| Crystal | Space group | Theory | Result |
|---|---|---|---|
| Li4MnCoRhF12 | P-1 | ML-r2SCAN+U and HSE06 | integrated intensity of the strongest infrared absorption band 855 km/mol |
| wurtzite-stannite Cu2ZnSiS4(010) deposited on cubic CuBr(111)A | - | ML-r2SCAN+rVV10 | interfacial dipole -0.33 eV |